# Output of a DFT surrogate for possibly hypothetical materials

We ran ML-DFT-r2SCAN on Cs3Ir2O6 (R-3) and found that its mh is 3.4 mₑ.
When Mg3Nb12Ir (P4/mmm) is calculated with ML-DFT-r2SCAN, the plasma frequency is 3.50 eV.